Rough figures, taken from calculations and perturbed at random.

Question: For K on Sn's site next to Na on Sn's site in alpha-SnO (P4/nmm), what is the E_b for neutral defects (energy released on pairing) in approximate HSE06? Answer: -0.1 eV.
If you need the E_b for neutral defects (energy released on pairing) for Al on Ti's site next to a vacancy of Sr in tetragonal SrTiO3 (I4/mcm) (remark: sensitive to the host's soft mode; the perfect host can distort, which the reference lacks; the host may rearrange around Al_Ti–v_Sr(0); the host may rearrange around v_Sr(0)), approximate HSE06 gives 0.8 eV.
Approximate HSE06 E_b for neutral defects (energy released on pairing) for a vacancy–magnesium defect pair (v_B–Mg_B) in BN (F-43m) (remark: Mg_B–v_B(0) can rearrange into a lower defect; Mg_B–v_B can rearrange into a lower defect): 0.8 eV.
Note that the approximate HSE06 E_b for neutral defects (energy released on pairing) for a sulfur–lutetium defect pair (S_O–Lu_Hf) in monoclinic HfO2 (remark: a level of Lu_Hf–S_O may be missing) is 1.49 eV.
The table lists the approximate HSE06 E_b for neutral defects (energy released on pairing) for a fluorine–yttrium defect pair (F_i–Y_Zr) in monoclinic ZrO2 (P21/c) (remark: Y_Zr–F_i(0) can rearrange into a lower defect; the host may rearrange around Y_Zr–F_i(0); Y_Zr–F_i can rearrange into a lower defect; the host may rearrange around F_i(0); F_i can rearrange into a lower defect) as about 2.62 eV.
Note on a nitrogen–carbon defect pair (N_i–C_i) in 4H-SiC (remark: N_i can rearrange into a lower defect): E_b for neutral defects (energy released on pairing) with approximate HSE06 is about 3.0 eV.
